# Machine-learning estimates for real and hypothetical materials (not first-principles results)

| Crystal | Symmetry | Method | Remark | Result |
|---|---|---|---|---|
| C3 Hf4 In2 | P2/m, #10 | ML-GGA-PBEsol | - | estimated energy gap 0.00 eV |
| GaGeAsS glass (atomic ratio Ga:Ge:As:S = 18:30:2:50) | - | ML-HSE | a learned potential made the glass | estimated band gap excluding tail states 2.22 eV |
| B8 Cr3 V9(001) slab | P2/m, #10 | ML-r²SCAN | - | H adsorption energy (r2SCAN) -1.17 eV |
| CaYZn4 | F-43m | ML-r²SCAN | - | plasma energy 4.94 eV |